Neural-network predictions for materials that may not exist (not simulated directly).

Calculations on a (211) slab of tetragonal Cu2HgSiTe4 in I-4, #82 (from the bulk band edges) with ML-r2SCAN yield an ionization energy of 4.83 eV.
Calculations on a (110) slab of orthorhombic BaAgZrF7 in Pnma, #62 (from the bulk band edges) with ML-r2SCAN yield an ionization energy of 6.48 eV.
Calculations on the (230) surface of HoMnPS in Pmn21 (from the bulk band edges) with ML-HSE06 (remark: 4f levels left out) yield an ionization energy of 5.03 eV.
Calculations on the (11-2) surface of Ca2Cu(PO4)2 in C2/m (from the bulk band edges) with ML-r2SCAN yield an ionization energy of 7.03 eV.
Calculations on a (110) slab of monoclinic Sr2RuF8 in C2/m, #12 (from the bulk band edges) with ML-r2SCAN yield an ionization energy of 5.74 eV.
Calculations on a (011) slab of orthorhombic Cs2Pd3US6 in Fmmm, #69 (from the bulk band edges) with ML-r2SCAN+rVV10 yield an ionization energy of 4.56 eV.
With ML-HSE06, we obtain for the (001) surface of Gd3BiO7 in P-1 (from the bulk band edges) an ionization energy of 6.12 eV.
Calculations on a (0001) slab of rhombohedral ZnGaPS in R3m, #160 (from the bulk band edges) with ML-r2SCAN yield an ionization energy of 5.42 eV.
With ML-r2SCAN+U, we obtain for the (11-1) surface of RbMnGe2O6 in C2/c (from the bulk band edges) an ionization energy of 5.53 eV.
With ML-r2SCAN+U, we obtain for a (11-20) slab of trigonal SrCoCeO6 in P312, #149 (from the bulk band edges) an ionization energy of 6.44 eV.
Calculations on the (100) surface of MgZn4S5 in Cmc21 (from the bulk band edges) with ML-r2SCAN yield an ionization energy of 6.49 eV.
With ML-HSE06, we obtain for a (111) slab of cubic BaPbF6 in Fm-3m, #225 (from the bulk band edges) an ionization energy of 10.79 eV.
With ML-HSE06, we obtain for the (110) surface of Cs2BaHgSiTe5 in Pnma (from the bulk band edges) an ionization energy of 4.41 eV.
Calculations on a (100) slab of orthorhombic ordered Rb0.75K0.25Te in Pbam, #55 (from the bulk band edges) with ML-HSE06 yield an ionization energy of 3.65 eV.
With ML-r2SCAN+rVV10, we obtain for the (110) surface of Cu2CdGeTe4 in I-42m (from the bulk band edges) an ionization energy of 5.09 eV.
With ML-r2SCAN, we obtain for a (100) slab of tetragonal MoO3 in P4/ncc, #130 (from the bulk band edges) an ionization energy of 8.62 eV.
With ML-HSE06, we obtain for a (201) slab of orthorhombic Ba3InP3 in Cmce, #64 (from the bulk band edges) an ionization energy of 3.28 eV.
Calculations on the (010) surface of K2Ga2O(BO3)2 in Pnna (from the bulk band edges) with ML-HSE06 yield an ionization energy of 6.89 eV.
With ML-HSE06, we obtain for a (120) slab of orthorhombic TlCuSe4 in P2_12_12_1, #19 (from the bulk band edges) an ionization energy of 5.25 eV.
With ML-r2SCAN+rVV10, we obtain for the (10-1) surface of CdIn2Ga2Si2SnP8 in P-1 (from the bulk band edges) an ionization energy of 4.99 eV.
Calculations on a (010) slab of orthorhombic ZnCd2SeS2 in Cmc2_1, #36 (from the bulk band edges) with ML-r2SCAN+rVV10 yield an ionization energy of 6.21 eV.
Calculations on a (10-10) slab of trigonal Sr3La2TeO9 in P-3c1, #165 (from the bulk band edges) with ML-HSE06 yield an ionization energy of 4.95 eV.
Calculations on a (100) slab of triclinic CuMn2F12 in P-1, #2 (from the bulk band edges) with ML-r2SCAN+rVV10 yield an ionization energy of 9.69 eV.
With ML-HSE06, we obtain for a (100) slab of orthorhombic CsBaPO4 in Pnma, #62 (from the bulk band edges) an ionization energy of 5.58 eV.